# Properties predicted by machine learning for materials that may not exist

[ML-HSE06+SOC] Si₁₋ₓGeₓ (x = 0.875)/AlₓGa₁₋ₓAs (x = 0.3125) interface on Si₀.₂₅Ge₀.₇₅(001) (remark: this method failed a lab check): barrier height for holes going from Si₀.₁₂₅Ge₀.₈₇₅ to Al₀.₃₁₂₅Ga₀.₆₈₇₅As = 0.7 eV
[ML-r²SCAN+rVV10] amorphous (Al₂O₃)₀.₈₆(Ta₂O₅)₀.₁₄ (remark: a learned potential made the glass): elastic modulus (E) = 153 GPa
[ML-r²SCAN+rVV10] amorphous Ta₇Ge₄₉Te₄₄ (remark: a learned potential made the glass): ΔE_form = 0.0 eV/atom
[an ML model of a dielectric-dependent hybrid+SOC] β-(AlₓGa₁₋ₓ)₂O₃ (x = 0.625)/β-AlₓIn₁₋ₓGaO₃ (x = 0.75) interface on β-Ga₂O₃(−201) (remark: this method failed a lab check): barrier height for holes going from β-Al₁.₂₅Ga₀.₇₅O₃ to β-Al₀.₇₅In₀.₂₅GaO₃ = -0.3 eV
[ML-DFT (r2SCAN)] Ca2Al4Fe2Sn3Au3 (space group P1): bare plasma frequency ω_pl = 2.4 eV
[ML-DFT (r2SCAN)] monoclinic TaNiSi (space group P2₁/m): bare plasma frequency ω_pl = 2.8 eV
[ML-DFT (r2SCAN)] crystalline Zn₃In/HfO₂ interface, with 2 interfacial O atoms per nm² (remark: a learned potential made the glass; this method failed a lab check): effective workfunction Φ_eff = 4.4 eV
[ML-hybrid DFT (HSE06)] tetragonal Li₄Sr₂UVS₈ (space group P-4m2): predicted energy gap = 1.6 eV
[ML-r²SCAN+rVV10] hexagonal CuS(0001)/cubic MnO(100) junction (remark: this method failed a lab check): work of separation per unit area = 1.1 J/m^2
[ML-HSE06+SOC] InₓAl₁₋ₓSb (x = 0.8125)/InₓAl₁₋ₓSb (x = 0.75) interface on In₀.₈₁₂₅Ga₀.₁₈₇₅Sb(001) (remark: this method failed a lab check): barrier height for holes going from In₀.₈₁₂₅Al₀.₁₈₇₅Sb to In₀.₇₅Al₀.₂₅Sb = 0.0 eV
[ML-DFT (r2SCAN)] tetragonal NaMg₄Pd₅ (space group P4/mmm), (114) slab: E_ads of H₂O (r2SCAN) = -0.7 eV
[ML-DFT (r2SCAN)] Cr3AsN (space group I4/mcm), As and Cr on each other's sites, charge: 0: formation energy of a close antisite pair = 4.0 eV
[ML-DFT (r2SCAN)] rhombohedral Ga₂SnTe₃Se (space group R3m): formation enthalpy = -0.4 eV/atom
[ML-r²SCAN+U] U3MnMoS3O16 (space group I-4), (102) surface: surface energy = 0.7 J/m^2
[ML-DFT (r2SCAN)] FeRu4Rh (space group Imm2), (110) surface: surface energy = 2.7 J/m^2
[ML-DFT (r2SCAN)] amorphous B59Al35Y6 oxynitride with 75% N (remark: a learned potential made the glass): low-frequency dielectric constant = 9
[ML-DFT (r2SCAN)] Ta2O5 (space group Cmcm), (112) surface: ionization potential = 7.4 eV
[ML-DFT (r2SCAN)] tetragonal Ca₂NiScPO₃ (space group P4/nmm): rigidity modulus = 61 GPa
[ML-r²SCAN+rVV10] tetragonal Sn(100)/α-GaGeTe(0001) junction (remark: this method failed a lab check): work of separation per unit area = 0.3 J/m^2
[ML-DFT (r2SCAN)] NaSrAs (space group P-62m), neutral Sr vacancy, Sr-rich: E_f = 4.0 eV
[ML-DFT (r2SCAN)] triclinic ordered Zr₀.₈₇₅Ti₀.₁₂₅O₂ (space group P-1), (101) slab: surface energy = 1.3 J/m^2
[ML-r²SCAN+rVV10 with HSE06 band edges] TaN(100)/single-layer GaTe junction (remark: this method failed a lab check): electron Schottky barrier = 0.5 eV
[ML-DFT (r2SCAN)] Ca3MgTe2 (space group R-3): predicted energy gap = 0.0 eV
[ML-r²SCAN+rVV10] trigonal Y₂Cr₃Sb₁₀W (space group P-3m1): formation enthalpy = -0.2 eV/atom